compound; space group; system; functional; result
CaSi6N8; Imm2; Ca interstitial migration, ion charge: 2, path: the easiest; ML-r²SCAN on a learned potential's paths; migration barrier 1.49 eV
CaLa2O4; Pnma; (010) slab; an ML model of the study of adsorption in HSE06+D4 (starting from r²SCAN's structures); adsorption energy of F by HSE06+D4 -0.20 eV